Values estimated by a neural network for real and hypothetical materials:

- BePaCSb in No. 129: ML-DFT (r2SCAN) E_form -0.4 eV/atom
- Co5Nd3Ac2Te10 in No. 14: ML-hybrid DFT (HSE06) E_form -1.1 eV/atom
- Zr2Sb2H in No. 115: ML-DFT (r2SCAN) E_form -0.7 eV/atom
- Pt2NiHf3 in No. 63: ML-DFT (r2SCAN) E_form -0.9 eV/atom
- GaCdCuTe3 in No. 8: ML-r2SCAN+rVV10 E_form -0.4 eV/atom
- MgCa2Ba2 in No. 139: ML-DFT (r2SCAN) E_form 0.0 eV/atom
- HfKCsO3 in No. 15: ML-DFT (r2SCAN) E_form -2.7 eV/atom
- La2Cr2O7 in C2/m: ML-r2SCAN+U E_form -2.9 eV/atom
- CrFe3B3Mo2 in No. 12: ML-DFT (r2SCAN) E_form -0.3 eV/atom
- Bi2Cu2S5 in No. 12: ML-r2SCAN+rVV10 E_form -0.2 eV/atom
- Sr2S(CN2) in Imm2: ML-rev-vdW-DF2 E_form -1.2 eV/atom
- ScBa2O3F in No. 2: ML-DFT (r2SCAN) E_form -3.5 eV/atom
- FeZn12V3Br18F6 in No. 119: ML-r2SCAN+U+rVV10 E_form -1.3 eV/atom
- Yb4B3N4 in No. 2: ML-DFT (r2SCAN) E_form -1.3 eV/atom
- PtIrNi in No. 82: ML-DFT (r2SCAN) E_form 0.0 eV/atom
- InZnDyO4 in No. 8: ML-hybrid DFT (HSE06) E_form -2.3 eV/atom